Machine-learning estimates, not calculations

estimated r2SCAN+rVV10 predicts that cubic LaZn (111) covered by cubic ZrRu (110) has a work of separation W_sep of 2.84 J/m².
estimated r2SCAN+rVV10 gives rhombohedral CaCO3 (10-11) covered by hexagonal WC (11-20) (remark: this method failed a lab check: work of separation) a work of separation W_sep of 0.9 J/m².